A fitted model's guesses for possibly hypothetical materials:

monoclinic Pb₁₂Pt₃Mg₄Lu₂ [Cm] | ML-r²SCAN | elastic tensor component C11: 82 GPa
trigonal Co₂Pd₂SrBa [P-3m1] | ML-r²SCAN | elastic tensor component C11: 105 GPa
hexagonal Cr₆MnSi₄ [P-6m2] | ML-r²SCAN | elastic tensor component C11: 244 GPa
orthorhombic Mn₂NbB₃ [Pnma] | ML-r²SCAN | elastic tensor component C11: 463 GPa
monoclinic Bi₄ZrY₂La [P2/m] | ML-r2SCAN+rVV10 | elastic tensor component C11: 104 GPa
monoclinic Ti₈W₃ [C2/m] | ML-r²SCAN | elastic tensor component C11: 226 GPa
triclinic MgCo₂S₂O₈F₂ [P-1] | ML-r2SCAN+U | elastic tensor component C11: 143 GPa
rhombohedral plutonium(III) chloride [R-3m] | ML-r2SCAN+rVV10 | elastic tensor component C11: 60 GPa
hexagonal Ru₃Sc₃GeP₂ [P-62m] | ML-r²SCAN | elastic tensor component C11: 313 GPa
Ho2Ta10HgGe4 [Pnma] | ML-r²SCAN | elastic tensor component C11: 263 GPa
orthorhombic GaSc₂Sb [Cmcm] | ML-r2SCAN+rVV10 | elastic tensor component C11: 136 GPa
Hf3BSe3 [P21/m] | ML-r2SCAN+rVV10 | elastic tensor component C11: 163 GPa
monoclinic AlSc₂Ge [P2₁/m] | ML-r²SCAN | elastic tensor component C11: 172 GPa
orthorhombic MgBaAuS₃ [Pbca] | ML-r²SCAN | elastic tensor component C11: 75 GPa
orthorhombic W₄ZrC₅ [Immm] | ML-r²SCAN | elastic tensor component C11: 630 GPa
tetragonal In₅MoIr₄ [P4/mmm] | ML-r²SCAN | elastic tensor component C11: 279 GPa
Ca3La2Ti3Al4Ag4 [C2/m] | ML-r²SCAN | elastic tensor component C11: 96 GPa
Na3Sc6Si4C3 [I4cm] | ML-r²SCAN | elastic tensor component C11: 143 GPa
hexagonal Pd₄Zr₃Ca [P6₃/mmc] | ML-r²SCAN | elastic tensor component C11: 172 GPa
MgScZn4Ga2 [Amm2] | ML-r²SCAN | elastic tensor component C11: 137 GPa
triclinic C₃₀H₃₂N₂ [P-1] | ML-r2SCAN+rVV10 | elastic tensor component C11: 19 GPa
hexagonal Os₄RuFe₃ [P-6m2] | ML-r²SCAN | elastic tensor component C11: 533 GPa
monoclinic Ti₅Sc₃BiO₁₆ [C2/m] | ML-r2SCAN and HSE06 | elastic tensor component C11: 273 GPa
rhombohedral Sn₆Ga₂Zn₃AlZr₄ [R3] | ML-r²SCAN | elastic tensor component C11: 165 GPa